Machine-learning estimates, not calculations

crystal, space group, system, functional, remark, result
α-quartz SiO2, P3221, Re_Si-C_O, ML-predicted hybrid DFT (HSE06), shallow levels aren't counted, transition level above valence band (-1/-2) 7.07 eV
rutile SnO2, P42/mnm, Si on Sn's site next to a vacancy of O, ML-hybrid DFT (HSE06), shallow levels aren't counted, transition level below conduction band (+1/0) 0.04 eV